1. Ni₃P (110)/CaMgC₂O₆ (21-34) interface: ML-r2SCAN+rVV10 with HSE06 band edges (remark: this method failed a lab check) n-type SBH 3.13 eV
2. bcc W (110)/Cu₂GeSe₃ (010) interface: ML-r2SCAN+rVV10 with HSE06 band edges (remark: this method failed a lab check) n-type SBH -0.18 eV
3. Co₂Si (101)/RbO (011) interface: ML-r2SCAN+rVV10 with HSE06 band edges (remark: this method failed a lab check) n-type SBH 2.71 eV
4. Au (111)/Cu₂HgSiTe₄ (001) interface: ML-r2SCAN+rVV10 with HSE06 band edges (remark: this method failed a lab check) n-type SBH 0.23 eV